Compound & Symmetry & System & Functional & Remark & Result \\
\hline
InSe monolayer contacted by Cu(111) & - & - & ML-r2SCAN+rVV10 with HSE06 band edges & this method failed a lab check & electron barrier 0.23 eV \\
C9H8BrNO2 & P-1 & - & ML-r2SCAN+rVV10 & - & mean electron mass 5.9 electron masses \\
Ga2Te2S & I41md & - & ML-r2SCAN and r2SCAN+rVV10 & - & electronic permittivity 6.39 \\
amorphous Si49Sr36Ti15 oxide & - & - & ML-hybrid DFT (HSE06) & a learned potential made the glass & predicted gap with tail states 4.68 eV \\
Mg3Zn2Se5 & I-4m2 & - & ML-DFT (r2SCAN) & - & electronic permittivity by r2SCAN 4.97 \\
calcium bismuth tantalate & Cmc2_1 & Bi and Ca on each other's sites, charge: 0 & ML-DFT (r2SCAN) & - & energy to exchange two nearby atoms 0.86 eV \\
film of tetragonal WO3(001) on trigonal BaMg2Bi2(0001) & - & - & ML-r2SCAN+rVV10 & this method failed a lab check & work of separation 1.03 J/m² \\
La2Rh2Au & P4/mbm & neutral La vacancy, lanthanum-rich environment & ML-DFT (r2SCAN) & - & defect formation energy 3.54 eV \\
BiTb2Pd2Pt7 & P2_1/m & Pd and Pt on each other's sites, charge: 0 & ML-DFT (r2SCAN) & - & energy to exchange two nearby atoms -0.05 eV \\
amorphous aluminum niobium oxide (Al0.54Nb0.46O1.96) & - & - & ML-r2SCAN+rVV10 & a learned potential made the glass & Young's modulus 107 GPa \\
Al(001) deposited on BaWO4(101) (scheelite structure) & - & - & ML-r2SCAN+rVV10 & this method failed a lab check & work of separation 0.49 J/m² \\
amorphous Y42Al27Si16Ti15 oxide & - & - & ML-DFT (r2SCAN) & a learned potential made the glass & formation energy -3.40 eV/atom \\
Al0.9375Ga0.0625As0.375Sb0.625–AlSb heterointerface, strained to GaSb (001) & - & - & ML-HSE06 + SOC & this method failed a lab check & hole barrier from the first layer into the second -0.10 eV \\
La4AsTe3 & R-3m & - & ML-r2SCAN+rVV10 & - & predicted band gap 0.00 eV \\
HoCo2Si2 & I4/mmm & - & ML-DFT (r2SCAN) & - & resistivity at 300 K 12.9 μΩ cm \\
ScRe2–SiGe(001) interface & - & - & ML-r2SCAN with HSE06 band edges & this method failed a lab check & electron barrier 0.43 eV \\
BaCaY2O5 & R-3m & - & ML-DFT (r2SCAN) & - & mean lattice thermal conductivity with one isotope of each element at 300 K by the Boltzmann equation in r2SCAN 4.5 W/(m K) \\
Sc3Zr2TaP6 & C2/m & - & ML-DFT (r2SCAN) & - & plasma frequency 4.41 eV \\
BaAg2SnSe3S & P1 & - & ML-r2SCAN+rVV10 & - & shear modulus 15.3 GPa \\
HfO2 with a ZrRh metal gate & - & - & ML-DFT (r2SCAN) & a learned potential made the glass; this method failed a lab check & effective work function 3.66 eV \\
La2BeWS6 & P2_1/c & (11-2) slab & ML-r2SCAN+rVV10 & - & surface energy 0.75 J/m² \\
Ba4IrO6(O2) & P3_121 & - & ML-DFT (r2SCAN) & - & mean electron mass 10.0 electron masses \\
Mg2Cu5Zn & P4/mmm & (001) slab & ML-RPBE & - & adsorption energy of CO by RPBE -0.49 eV \\
hexagonal Ni3N(10-11)/cubic AlSb(111)B contact & - & - & ML-r2SCAN+rVV10 with HSE06 band edges & this method failed a lab check & electron barrier 1.04 eV \\
Ga3Al2 & Fdd2 & - & ML-DFT (r2SCAN) & - & energy of formation 0.13 eV per atom \\
Ti5CrRu6 & Immm & (105) slab & ML-DFT (r2SCAN) & - & work function 4.16 eV \\
phosphorus & Cmce & dilute Fe solute & ML-r2SCAN+rVV10 & - & heat of solution from its element 0.92 eV \\
Co2Cu6Rh2Cl11F12 & Pmmn & - & ML-r2SCAN+U+rVV10 & - & predicted band gap 0.11 eV \\
amorphous Nb56Ti24Si20 oxide & - & - & ML-r2SCAN with HSE06's shift & a learned potential made the glass; this method failed a lab check & predicted Tauc gap 4.23 eV \\
NiMn3Cr2(PO4)6 & P1 & - & ML-r2SCAN+U & - & energy of formation -2.25 eV per atom \\
amorphous Ti63Si25Al12 oxide & - & - & ML-r2SCAN+rVV10 & a learned potential made the glass & formation energy -3.18 eV/atom \\
phosphorene monolayer contacted by NbS2 & - & - & ML-r2SCAN+rVV10 with HSE06 band edges & this method failed a lab check & electron barrier 1.34 eV \\